Learned estimates of DFT results for real and hypothetical materials (not simulated directly)

| Crystal | Space group | Functional | Remark | Highest phonon wavenumber at q = 0 (without LO–TO splitting) [cm^-1] |
|---|---|---|---|---|
| FeZn3 | Pm-3m | ML-DFT (r2SCAN) | without LO-TO splitting | 236 |